Cs2LiVS4 [Fddd], V migration by the interstitial mechanism, charge: 2, path: the easiest by ML-HSE06 on a learned potential's paths => migration barrier 0.85 eV
Rh(111) [Fm-3m] on top of CaAl4O7(11-1) [C2/c] by ML-r²SCAN+rVV10 with HSE06 band edges (remark: this method failed a lab check) => electron barrier 2.88 eV